Compound	Space group	System	Method	Remark	Result
BTiO3	Pnma	B and Ti on each other's sites, charge: 0	ML-r²SCAN+U	-	total energy change on exchanging the positions of two nearby atoms 3.40 eV
cubic Ag1 Rh1 Ti6	Pm-3, no. 200	-	ML-DFT (r2SCAN)	-	bulk modulus B 137 GPa
Li4Sr3Sn2N6	C2/m	(201) surface	ML-DFT (r2SCAN)	-	IP 3.08 eV
TiRu4Ge3	P4/mmm	-	ML-DFT (r2SCAN)	-	Drude plasma energy ħΩ_p 2.83 eV
monoclinic Ca2 La2 O12 Sc2 Ti1 Zr1	Pc, no. 7	-	ML-DFT (r2SCAN)	without LO-TO splitting	highest optical phonon frequency at Γ 747 cm^-1
amorphous Si66Mg18Sr16 oxide	-	-	ML-DFT (r2SCAN)	a learned potential made the glass	estimated band gap including tail states 4.39 eV
FeCuSn4Te2Ru	P-3m1	-	ML-DFT (r2SCAN)	-	estimated energy band gap 0.00 eV
AuGa2/β-Ga2O3(001)	-	-	ML-r²SCAN with HSE06 band edges	this method failed a lab check	n-type Schottky barrier height 0.79 eV
Cs2HBr	R3m	(0001) surface, from the bulk band edges	ML-r²SCAN+rVV10	-	IP 4.58 eV
amorphous Sb79La21 oxide	-	-	ML-DFT (r2SCAN)	a learned potential made the glass	estimated band gap including tail states 2.71 eV
CaYAlO4	Cmcm	(112) surface, from the bulk band edges	ML-DFT (r2SCAN)	-	IP 5.73 eV
orthorhombic Li1 P1 S4 Zr1	Imma, no. 74	-	ML-DFT (r2SCAN)	-	electron effective mass m* 0.52 m₀